formula & symmetry & system & method & remark & result \\
\hline
Lu3Ta12NbO36 & Pm & Ni on Nb's site, in the growth that favours it most & ML-r2SCAN with HSE06 band edges & further charges may be stable & defect formation enthalpy with the Fermi energy at midgap 0.6 eV \\
cubic Y$_3$Au$_3$Sb$_4$ & I-43d & arsenic at the antimony position (AsSb), in the growth that favours it most & ML-r2SCAN with HSE06 band edges & further charges may be stable & defect formation enthalpy with the Fermi energy at midgap 0.2 eV \\
hexagonal zinc telluride & P6$_3$mc & lithium at the zinc position (LiZn), in the growth that favours it most & ML-r2SCAN+rVV10 with HSE06 band edges & further charges may be stable & defect formation enthalpy with the Fermi energy at midgap -0.3 eV \\
orthorhombic scandium aluminate & Pnma & nitrogen at the oxygen position (NO), in the growth that favours it most & ML-r2SCAN with HSE06 band edges & further charges may be stable & defect formation enthalpy with the Fermi energy at midgap 1.6 eV \\
orthorhombic Mg$_2$CdSeS$_2$ & Cmc2$_1$ & bismuth at the selenium position (BiSe) & an ML model of the study of a defect (r2SCAN+rVV10, against HSE06's band edges) & further charges may be stable & defect formation energy (DFE) with E$_F$ at the center of the band gap, under defect-favoring growth conditions 2.1 eV \\
tetragonal Na$_4$MnO$_4$ & P-42$_1$c & antimony at the manganese position (SbMn) & an ML model of the study of a defect (r2SCAN+rVV10, against HSE06's band edges) & further charges may be stable & defect formation energy (DFE) with E$_F$ at the center of the band gap, under defect-favoring growth conditions 0.8 eV \\
hexagonal silicon carbide & P6$_3$mc & hydrogen at an interstitial site (H$_{\mathrm{i}}$) & an ML model of the study of a defect (r2SCAN, against HSE06's band edges) & further charges may be stable & defect formation energy (DFE) with E$_F$ at the center of the band gap, under defect-favoring growth conditions 3.0 eV \\
orthorhombic Zr$_3$Sn$_7$O$_{20}$ & Cmmm & vacancy on the oxygen sublattice (VO), in the growth that favours it most & ML-r2SCAN with HSE06 band edges & further charges may be stable & defect formation enthalpy with the Fermi energy at midgap 0.6 eV \\
LaF3 & R-3c & interstitial H, in the growth that favours it most & ML-r2SCAN with HSE06 band edges & further charges may be stable & defect formation enthalpy with the Fermi energy at midgap 1.3 eV \\
monoclinic CaHg$_3$O$_2$ & C2/m & vacancy on the oxygen sublattice (VO), in the growth that favours it most & ML-r2SCAN with HSE06 band edges & further charges may be stable & defect formation enthalpy with the Fermi energy at midgap 0.9 eV \\
In3AlSb4 & P-43m & Pd on Sb's site, in the growth that favours it most & ML-r2SCAN+rVV10 with HSE06 band edges & further charges may be stable & defect formation enthalpy with the Fermi energy at midgap 2.6 eV \\
tetragonal BaSm$_2$PtO$_5$ & P4/mbm & fluorine at the oxygen position (FO), in the growth that favours it most & ML-r2SCAN with HSE06 band edges & further charges may be stable & defect formation enthalpy with the Fermi energy at midgap 1.2 eV \\
SiO2 & I-42d & interstitial H, in the growth that favours it most & ML-r2SCAN with HSE06 band edges & further charges may be stable & defect formation enthalpy with the Fermi energy at midgap 1.9 eV \\
Al2AsP & R3m & C on As's site, in the growth that favours it most & ML-r2SCAN+rVV10 with HSE06 band edges & further charges may be stable & defect formation enthalpy with the Fermi energy at midgap 1.1 eV \\
tetragonal zinc tetraphosphide & P4$_1$2$_1$2 & hydrogen at an interstitial site (H$_{\mathrm{i}}$), in the growth that favours it most & ML-r2SCAN with HSE06 band edges & further charges may be stable & defect formation enthalpy with the Fermi energy at midgap 1.3 eV \\
Ag4CdGe2S7 & Cc & interstitial H & an ML model of the study of a defect (r2SCAN, against HSE06's band edges) & further charges may be stable & defect formation energy (DFE) with E$_F$ at the center of the band gap, under defect-favoring growth conditions 1.0 eV \\
tetragonal Ag$_2$InGaSe$_4$ & I-4 & vacancy on the selenium sublattice (VSe), in the growth that favours it most & ML-r2SCAN with HSE06 band edges & further charges may be stable & defect formation enthalpy with the Fermi energy at midgap 1.7 eV \\
rhombohedral lanthanum magnesium titanate & R-3 & lithium at the magnesium position (LiMg), in the growth that favours it most & ML-r2SCAN with HSE06 band edges & further charges may be stable & defect formation enthalpy with the Fermi energy at midgap -0.3 eV \\
monoclinic WO(P$_2$O$_7$) & C2/m & nickel at an interstitial site (Ni$_{\mathrm{i}}$), in the growth that favours it most & ML-r2SCAN+rVV10 with HSE06 band edges & further charges may be stable & defect formation enthalpy with the Fermi energy at midgap -0.5 eV \\
triclinic Na$_6$As$_2$PSe$_3$S$_6$ & P-1 & vacancy on the selenium sublattice (VSe), in the growth that favours it most & ML-r2SCAN+rVV10 with HSE06 band edges & further charges may be stable & defect formation enthalpy with the Fermi energy at midgap 0.9 eV \\
orthorhombic calcium zirconium oxide & Pnma & fluorine at an interstitial site (F$_{\mathrm{i}}$) & an ML model of the study of a defect (r2SCAN, against HSE06's band edges) & further charges may be stable & defect formation energy (DFE) with E$_F$ at the center of the band gap, under defect-favoring growth conditions 1.2 eV \\
orthorhombic platinum(IV) sulfide & Pbca & chlorine at the sulfur position (ClS), in the growth that favours it most & ML-r2SCAN+rVV10 with HSE06 band edges & further charges may be stable & defect formation enthalpy with the Fermi energy at midgap 1.5 eV \\
MgHg2Cd2Se5 & I-4m2 & interstitial H & an ML model of the study of a defect (r2SCAN+rVV10, against HSE06's band edges) & further charges may be stable & defect formation energy (DFE) with E$_F$ at the center of the band gap, under defect-favoring growth conditions 1.0 eV \\
BaMg2Bi2 & P-3m1 & Al on Mg's site, in the growth that favours it most & ML-r2SCAN+rVV10 with HSE06 band edges & further charges may be stable & defect formation enthalpy with the Fermi energy at midgap 0.5 eV \\
tetragonal MgHgZn$_2$Te$_4$ & I-42m & zinc on the mercury site (ZnHg) & an ML model of the study of a defect (r2SCAN, against HSE06's band edges) & further charges may be stable & defect formation energy (DFE) with E$_F$ at the center of the band gap, under defect-favoring growth conditions 0.0 eV \\
orthorhombic CuAuIn$_2$S$_4$ & Fmm2 & indium on the copper site (InCu), in the growth that favours it most & ML-r2SCAN with HSE06 band edges & further charges may be stable & defect formation enthalpy with the Fermi energy at midgap 0.7 eV \\
robinsonite (Pb$_4$Sb$_6$S$_{13}$) & - & vacancy on the lead sublattice (VPb), in the growth that favours it most & ML-r2SCAN with HSE06 band edges & further charges may be stable & defect formation enthalpy with the Fermi energy at midgap 0.3 eV \\
rhombohedral silver bismuth selenide & R-3m & lead at the bismuth position (PbBi), in the growth that favours it most & ML-r2SCAN with HSE06 band edges & further charges may be stable & defect formation enthalpy with the Fermi energy at midgap 0.0 eV \\
tetragonal MgCdAg$_2$P$_2$S$_8$ & I-4 & vacancy on the phosphorus sublattice (VP), in the growth that favours it most & ML-r2SCAN with HSE06 band edges & further charges may be stable & defect formation enthalpy with the Fermi energy at midgap 2.2 eV \\
orthorhombic HgCd$_2$SeS$_2$ & Cmc2$_1$ & protactinium at the cadmium position (PaCd), in the growth that favours it most & ML-r2SCAN+rVV10 with HSE06 band edges & further charges may be stable & defect formation enthalpy with the Fermi energy at midgap 1.1 eV \\
rhombohedral ordered Sn$_{0.25}$Ge$_{0.75}$Te & R3m & hydrogen at an interstitial site (H$_{\mathrm{i}}$) & an ML model of the study of a defect (r2SCAN+rVV10, against HSE06's band edges) & further charges may be stable & defect formation energy (DFE) with E$_F$ at the center of the band gap, under defect-favoring growth conditions 1.4 eV \\
tetragonal ordered BeTe$_{0.5}$Se$_{0.5}$ & I-42d & antimony at the selenium position (SbSe), in the growth that favours it most & ML-r2SCAN with HSE06 band edges & further charges may be stable & defect formation enthalpy with the Fermi energy at midgap 0.9 eV \\